Estimated by a model fitted to DFT

[ML-predicted HSE06] diamond cubic Si (Fd-3m), Co on Si's site next to N on Si's site: binding energy E_b (Fermi energy at mid-gap, isolated defects minus complex) = 1.51 eV
[estimated HSE06] diamond (C), Si-Fe pair (Si_C–Fe_i): binding energy E_b (Si_C^0 + Fe_i^2+ → (Si_C-Fe_i)^2+, isolated defects minus complex) = 0.48 eV